Estimates, from a fitted model

# ML-estimated band gap [eV]; ML-estimated enthalpy of formation [eV per atom]
Cu1.75Ag0.2Zn1.1Sn0.96Se4, 1.0 -0.49
Na2MnCr4Ge2Te12, 0.29 -0.45
Tb4TiS4Se4, 0.49 -2.00
Be2 Ca1 Sb2, 0.69 -0.43
Ge1 Na1 O3, 4.5 -1.91
Ag2 Cl6 Na1 Y1, 4.2 -1.73
RbInSe3O8, 4.5 -1.31
SbSI0.6Br0.4, 2.0 -0.39
Nd2Sn2Te0.08O6.92, 4.2 -2.86
Hf1 Nd2 Te5, 0.30 -1.43
BiSCl0.98I0.02, 1.9 -0.70
Al0.01Ga1.99HgSe4 (I-4, no. 82), 2.0 -0.62
Pb0.98Sn0.02Se, 0.18 -0.50
Cd0.997La0.003CO3, 4.8 -1.56
B5 Cu6 H1 O18 Se2, 2.7 -1.57
Mg2Tb3Ru0.3Ta2.7O14, 2.3 -3.34
ZnTe0.6S0.4 (P6_3mc, no. 186), 2.4 -0.76
Na0.8K0.2InTe2O6, 4.1 -1.50
Cu1 La2 O6 P1, 2.5 -3.03
I1 O14 Sb5 Sr3, 3.2 -2.12
K3LaCl6, 6.4 -2.43
Pb0.25Sr0.75F2 (Fm-3m), 6.9 -3.71
Cu1 Li1 S2, 1.0 -0.70
Tm1.94Sm0.06S3, 2.6 -2.34
Cs4.2K1.8MnSe4, 2.5 -1.27
LiAl2CuSe4, 3.1 -1.05
Y0.99Dy0.01VO4, 3.8 -3.20
Y0.95Sc0.05Cl3, 6.1 -2.62
Mg0.4Zn0.6Se, 3.3 -1.11
Rb1.3K0.7Ga2GeTe6 (Cc), 1.3 -0.62
Cs3K9Sb4, 1.1 -0.54
Li2 Si2 Te5 (C2/c, no. 15), 1.6 -0.50